{"compound": "Ir₃Co₃Ti₂", "space_group": "Im-3m", "method": "ML-r2SCAN meta-GGA", "plasma frequency [eV]": 3.84}
{"compound": "C₂₈H₃₂ClCuN₈S₄", "space_group": "I-4", "method": "ML-r²SCAN+rVV10", "mh [mₑ]": 22.5}